Estimates from a network trained on simulations for known or invented materials.

ML-r²SCAN+rVV10 run on molybdenum-zirconium metallic glass (62 at.% Mo and 38 at.% Zr, density 2.506 g/cm³) (remark: a learned potential made the glass) finished: formation energy E_f = 0.3 eV/atom
ML-r²SCAN+rVV10 run on a-Ti-Nb-Sn-O (cation ratio Ti:Nb:Sn = 56:25:19) (remark: a learned potential made the glass) finished: formation energy E_f = -2.9 eV/atom
ML-DFT-r2SCAN run on amorphous N67Hf22Sr11 (remark: a learned potential made the glass) finished: formation energy E_f = -1.5 eV/atom
ML-DFT-r2SCAN run on amorphous Si82Zr11C7 (remark: a learned potential made the glass) finished: formation energy E_f = 0.1 eV/atom